Properties predicted by machine learning (not first-principles results).

Calculations on Ba6Y4Sb4TeP2 (I4/mmm, #139) with ML-r²SCAN+rVV10 yield a lowest plasma frequency of 0.94 eV. With ML-r²SCAN, we obtain for Dy2Y2SnTe2C (P63mc) a lowest plasma frequency of 1.22 eV.